Estimated by a model fitted to DFT

- 4H-silicon carbide (space group P63mc, #186), N_{Si}-As_{Si} complex: surrogate HSE06 hybrid DFT association energy (positive means attraction) for p-type limit, EF = Ev -0.33 eV
- rhombohedral lanthanum aluminate, N_{i}-Ga_{Al} complex: ML-HSE06 hybrid DFT association energy (positive means attraction) for Ga_{Al}^+1 + N_{i}^+3 → (Ga_{Al}-N_{i})^+4 0.27 eV
- m-zirconia, Y_{Zr}-Na_{Zr} complex: surrogate HSE06 hybrid DFT association energy (positive means attraction) for neutral defects 1.43 eV
- germanium (Ge), Be_{i}-S_{Ge} complex: estimated HSE06 hybrid DFT association energy (positive means attraction) for S_{Ge}^0 + Be_{i}^0 → (S_{Ge}-Be_{i})^0 1.43 eV
- monoclinic hafnium oxide, Li_{i}-Y_{Hf} complex: surrogate HSE06 hybrid DFT association energy (positive means attraction) for neutral defects 5.28 eV
- fluorite calcium fluoride, C_{F}-C_{F} complex: ML-HSE06 hybrid DFT association energy (positive means attraction) for C_{F}^+1 + C_{F}^+2 → (C_{F}-C_{F})^+3 5.62 eV
- zinc-blende GaSb (space group F-43m), Fe on Ga's site next to a vacancy of Sb: ML-estimated HSE06 hybrid DFT association energy (positive means attraction) for Fe_{Ga}^-1 + V_{Sb}^+1 → (Fe_{Ga}-V_{Sb})^0 0.72 eV
- zinc-blende SiGe (space group F-43m, #216), H_{i}-Sb_{Si} complex, alloy in an ordered configuration: ML-predicted HSE06 hybrid DFT association energy (positive means attraction) for p-type limit, EF = Ev -0.32 eV
- c-boron arsenide, V_{B}-Al_{B} complex: estimated HSE06 hybrid DFT association energy (positive means attraction) for p-type limit, EF = Ev 0.51 eV
- rutile tin dioxide, C_{i}-Ca_{Sn} complex: ML-HSE06 hybrid DFT association energy (positive means attraction) for p-type limit, EF = Ev 2.18 eV
- monoclinic HZO (HfZrO4) (space group Pc, #7), V_{Hf}-Sc_{Hf} complex, alloy in an ordered configuration: ML-estimated HSE06 hybrid DFT association energy (positive means attraction) for Sc_{Hf}^0 + V_{Hf}^0 → (Sc_{Hf}-V_{Hf})^0 0.74 eV
- gallium nitride (GaN), Ga_{i}-F_{N} complex: surrogate HSE06 hybrid DFT association energy (positive means attraction) for F_{N}^0 + Ga_{i}^+1 + 2 e⁻ → (F_{N}-Ga_{i})^-1 2.03 eV
- zinc-blende InP (space group F-43m), Cu on In's site next to Ge on In's site: surrogate HSE06 hybrid DFT association energy (positive means attraction) for n-type limit, EF = Ec 0.57 eV
- h-BN (space group P63/mmc), Sn on B's site next to interstitial Cu: ML-estimated HSE06 hybrid DFT association energy (positive means attraction) for Sn_{B}^-1 + Cu_{i}^0 → (Sn_{B}-Cu_{i})^-1 1.4 eV
- wurtzite beryllium oxide (space group P63mc, #186), Zr_{Be}-N_{O} complex: surrogate HSE06 hybrid DFT association energy (positive means attraction) for N_{O}^-1 + Zr_{Be}^+1 → (N_{O}-Zr_{Be})^0 1.45 eV
- α-quartz germanium dioxide (space group P3121, #152), Zn_{Ge}-Mg_{Ge} complex: ML-estimated HSE06 hybrid DFT association energy (positive means attraction) for Mg_{Ge}^0 + Zn_{Ge}^-2 → (Mg_{Ge}-Zn_{Ge})^-2 1.21 eV
- aluminum nitride (AlN), Ni_{i}-Be_{Al} complex: estimated HSE06 hybrid DFT association energy (positive means attraction) for neutral defects 2.92 eV
- alpha-tin monoxide, Y_{Sn}-Lu_{Sn} complex: ML-estimated HSE06 hybrid DFT association energy (positive means attraction) for n-type limit, EF = Ec 0.24 eV
- cadmium telluride (CdTe), F_{i}-Na_{Cd} complex: ML-predicted HSE06 hybrid DFT association energy (positive means attraction) for Na_{Cd}^-1 + F_{i}^+1 → (Na_{Cd}-F_{i})^0 0.68 eV
- α-quartz silica, Be_{i}-C_{Si} complex: estimated HSE06 hybrid DFT association energy (positive means attraction) for neutral defects 2.16 eV
- diamond (carbon), vanadium at an interstitial site next to O at an interstitial site: estimated HSE06 hybrid DFT association energy (positive means attraction) for O_{i}^-2 + vanadium_{i}^+1 → (O_{i}-vanadium_{i})^-1 4.31 eV
- diamond cubic Si (space group Fd-3m), F on Si's site next to interstitial vanadium (V, which isn't a vacancy): ML-predicted HSE06 hybrid DFT association energy (positive means attraction) for p-type limit, EF = Ev 0.42 eV
- β-silicon nitride (space group P63/m, #176), Sn_{Si}-Al_{Si} complex: estimated HSE06 hybrid DFT association energy (positive means attraction) for p-type limit, EF = Ev 0 eV
- corundum (alumina), H_{i}-B_{Al} complex: surrogate HSE06 hybrid DFT association energy (positive means attraction) for B_{Al}^+1 + H_{i}^+1 → (B_{Al}-H_{i})^+2 0.34 eV
- bixbyite indium oxide, N_{O}-La_{In} complex: ML-predicted HSE06 hybrid DFT association energy (positive means attraction) for La_{In}^0 + N_{O}^-1 → (La_{In}-N_{O})^-1 -0.29 eV
- tetragonal zirconium silicate (ZrSiO4) (space group I41/amd, #141), Sc_{Zr}-Fe_{Zr} complex: estimated HSE06 hybrid DFT association energy (positive means attraction) for neutral defects 0.61 eV
- beta-Ga2O3 (space group C2/m), La on Ga's site next to interstitial Na: ML-estimated HSE06 hybrid DFT association energy (positive means attraction) for neutral defects 0.14 eV
- hexagonal lanthanum oxide, Si_{La}-C_{O} complex: ML-estimated HSE06 hybrid DFT association energy (positive means attraction) for C_{O}^0 + Si_{La}^+1 → (C_{O}-Si_{La})^+1 1.54 eV
- zinc oxide (ZnO), C_{Zn}-Ag_{Zn} complex: estimated HSE06 hybrid DFT association energy (positive means attraction) for Ag_{Zn}^0 + C_{Zn}^+2 → (Ag_{Zn}-C_{Zn})^+2 0.81 eV
- hafnon (hafnium silicate), H_{i}-Fe_{i} complex: ML-HSE06 hybrid DFT association energy (positive means attraction) for Fe_{i}^+4 + H_{i}^+1 → (Fe_{i}-H_{i})^+5 -1.35 eV
- ceria (CeO2) (space group Fm-3m, #225), K_{i}-Li_{Ce} complex: estimated HSE06 hybrid DFT association energy (positive means attraction) for Li_{Ce}^-3 + K_{i}^+1 → (Li_{Ce}-K_{i})^-2 1.35 eV
- rutile titanium dioxide, N_{O}-Ba_{Ti} complex: ML-estimated HSE06 hybrid DFT association energy (positive means attraction) for neutral defects 2.02 eV